Estimates, from a fitted model

For each compound: ML-estimated specific electrical resistance [μΩ cm]; ML-estimated volume per atom [Å³]; ML-estimated melting point T_m [kelvins]; ML-estimated isotropic shear modulus [GPa]
ScRu2Al = 14.2 14.86 2088 83
TmRuGe2 = 149 17.85 1631 51
B₂MnNi₂Si = 120 9.51 1491 107
NaSb₂Sn₂ = 177 30.0 748 13.8
Co₆Ge₆Lu = 56 13.51 1430 98
AsCoOSr (P4/nmm) = 210 17.56 1584 44.0
Ti₃.₅Cr₁.₅Te₈ = 303 24.6 1309 28.0
As₂CaRu₂ = 41.2 17.82 1676 54
AgGeNd = 129 21.8 1631 48.5
CNi₂O₂Y = 59 11.48 1629 69
AgGeNi2 = 23.3 12.97 1162 40.9
B₂ErNi₂Te = 65 14.06 1700 60
Cu₀.₉₅Ni₀.₀₅ = 3.16 11.70 1252 51
Fe2Co2C = 67 10.20 1368 71
AgNi2S2 = 61 15.21 1163 32.3
Ni2In8Se (P42/mnm) = 59 22.2 811 29.0
CePtIn3.88Zn0.12 = 40.0 23.3 1264 35.3
Ba3Li5N = 77 32.5 704 5.7
Lu₂Ni₁₇ = 18.4 12.41 1670 73
Ga₁.₂Fe₀.₈As = 228 16.01 1112 49.2
Ta0.25Sn0.75 (Im-3m) = 87 22.9 1197 42.0
InPtTi = 82 17.95 1606 48.2
Ca5SiPb3 = 121 29.7 1289 23.3
Ca₂Pt₂Sn (P4₂/mnm) = 34.6 22.2 1534 33.4
Fe₂Ge₃Lu₃ = 210 18.31 1782 58
NNaSr₃ = 78 36.5 912 8.2
K₁.₈Si₀.₀₈Mo₅.₉₂Se₆ = 109 23.0 1265 18.5
CeRe9As22 = 335 17.45 1788 92
NaAl0.98Ga0.02Si = 1897 21.3 1042 22.6
NbRh₂ = 47.8 14.88 1979 110
CaNi₄P₂ = 47.9 13.22 1521 73
Dy4InNi = 101 25.8 1208 28.0